# Learned estimates of DFT results for possibly hypothetical materials

I4/mcm Hf$_2$Si(001) on R$\bar{3}$m LaSb$_5$O$_{12}$(10$\bar{1}$4) by ML-r2SCAN+rVV10 with HSE06 band edges (remark: this method failed a lab check) => electron barrier height 0.92 eV
C2/m Ni3Sn4(100) on Fm-3m MgO(100) by ML-r2SCAN+rVV10 with HSE06 band edges (remark: this method failed a lab check) => electron barrier height 3.10 eV
Pm$\bar{3}$m LuPd(110) on P6$_3$/mmc SrAgP(10$\bar{1}$2) by ML-r2SCAN+rVV10 with HSE06 band edges (remark: this method failed a lab check) => electron barrier height 0.67 eV
P6$_3$/mmc Sr(0001) on F$\bar{4}$3m AlSb(100), lattice match 2 by ML-r2SCAN+rVV10 with HSE06 band edges (remark: this method failed a lab check) => electron barrier height 0.72 eV
Pm$\bar{3}$m ScPt(110) on P$\bar{4}$3m Cu$_3$NbS$_4$(110) by ML-r2SCAN+rVV10 with HSE06 band edges (remark: this method failed a lab check) => electron barrier height 0.74 eV
Pm$\bar{3}$m Fe$_4$N(100) on R$\bar{3}$m MgCN$_2$(01$\bar{1}$2) by ML-r2SCAN+rVV10 with HSE06 band edges (remark: this method failed a lab check) => electron barrier height 2.16 eV
P6/mmm TiB$_2$(10$\bar{1}$2) on Fm$\bar{3}$m LiCl(100) by ML-r2SCAN+rVV10 with HSE06 band edges (remark: this method failed a lab check) => electron barrier height 3.01 eV
Pm$\bar{3}$m LaZn(110) on Pnma Sn$_2$S$_3$(001) by ML-r2SCAN+rVV10 with HSE06 band edges (remark: this method failed a lab check) => electron barrier height 0.32 eV
P6$_3$/mcm Y$_5$Si$_3$(0001) on Pmc2$_1$ AlInN$_2$(010) [wurtzite (10-10)] by ML-r2SCAN+rVV10 with HSE06 band edges (remark: this method failed a lab check) => electron barrier height 0.52 eV
I4/mcm Mo5Si3(101) on F-43m TaRuSb(110) by ML-r2SCAN+rVV10 with HSE06 band edges (remark: this method failed a lab check) => electron barrier height 0.54 eV
R$\bar{3}$m Y$_2$C(0001) on Fm$\bar{3}$m PbSe(110) by ML-r2SCAN+rVV10 with HSE06 band edges (remark: this method failed a lab check) => electron barrier height -0.28 eV
Fm-3m Ag(110) on Fm-3m Li2Te(111) by ML-r2SCAN+rVV10 with HSE06 band edges (remark: this method failed a lab check) => electron barrier height 1.25 eV